ML-r2SCAN+rVV10 with HSE06 band edges predicts that an As vacancy defect in Mg<sub>2</sub>SrAs<sub>2</sub> (No. 164) (remark: further charges may be stable) has a transition level above valence band (+1/0) of 1.86 eV.

ML-r2SCAN gives BaAl2O3(TeO3) (P1) an energy of formation of -2.63 eV per atom.